amorphous P74Hf26 oxynitride with 6% N; ML-r2SCAN (remark: a learned potential made the glass); low-frequency dielectric constant: 6.5
niobium tin oxide glass (Nb0.7Sn0.3O2.35); ML-r2SCAN (remark: a learned potential made the glass); low-frequency dielectric constant: 19
amorphous Zn32Al27In23Ga18 oxide; ML-r2SCAN (remark: a learned potential made the glass); low-frequency dielectric constant: 12
aluminum titanium oxide glass (Al0.68Ti0.32O1.66); ML-r2SCAN (remark: a learned potential made the glass); low-frequency dielectric constant: 14
zirconium barium aluminum oxide glass (Zr0.55Ba0.28Al0.17O1.635); ML-r2SCAN (remark: a learned potential made the glass); low-frequency dielectric constant: 17
(In0.45B0.33Al0.22)2O3 glass; ML-r2SCAN (remark: a learned potential made the glass); low-frequency dielectric constant: 10
Br-La glass (37 at.% La, balance Br, 2.115 g/cm3); ML-r2SCAN (remark: a learned potential made the glass); low-frequency dielectric constant: 18
IGZO glass (In:Zn:Ga = 52:24:24); ML-r2SCAN (remark: a learned potential made the glass); low-frequency dielectric constant: 15
amorphous Bi57Zr43 oxide; ML-r2SCAN (remark: a learned potential made the glass); low-frequency dielectric constant: 25
amorphous Si41Zr37P22 oxide; ML-r2SCAN (remark: a learned potential made the glass); low-frequency dielectric constant: 8
Ni-Ca-H glass (15 at.% Ca and 15 at.% H, balance Ni, 2.283 g/cm3); ML-r2SCAN (remark: a learned potential made the glass); low-frequency dielectric constant: 14
silicon bismuth tellurium boron oxide glass (Si0.45Bi0.2Te0.19B0.16O1.82); ML-r2SCAN (remark: a learned potential made the glass); low-frequency dielectric constant: 10
(Hf0.75Ti0.25)O2 glass; ML-r2SCAN (remark: a learned potential made the glass); low-frequency dielectric constant: 21
amorphous Ti60C30Te10 oxide; ML-r2SCAN (remark: a learned potential made the glass); low-frequency dielectric constant: 19
amorphous Hf46Sr38B16 oxide; ML-r2SCAN (remark: a learned potential made the glass); low-frequency dielectric constant: 14
amorphous Sb24Ge34Se42; ML-r2SCAN (remark: a learned potential made the glass); low-frequency dielectric constant: 25